Compound; Space group; Theory; Lightness (L*)
La3B6Ir4Pd2; Fddd; ML-r²SCAN; 72